Surrogate-model predictions

According to ML-r2SCAN+rVV10, the aluminum (111) (Fm-3m)/triiron silicide (100) (Fm-3m) interface has an interfacial work of separation of 3.64 J m-2.